{"compound": "Cu7Ga", "space_group": "Fm-3m", "method": "ML-r²SCAN", "v_l [km/s]": 4.99}